Machine-learning estimates, not calculations

hexagonal Pd2Si(11-21) deposited on α-BiNbO4(010)
functional: ML-r2SCAN+rVV10
remark: this method failed a lab check: work of separation
work of separation: 0.92 J/m²